Properties predicted by machine learning for known or invented materials:

1. orthorhombic YZr₅TiN₈ (#69): ML-DFT-PBEsol bulk modulus 237 GPa
2. monoclinic Sr₈RhZn₂ (#12): ML-r²SCAN+rVV10 bulk modulus 17.4 GPa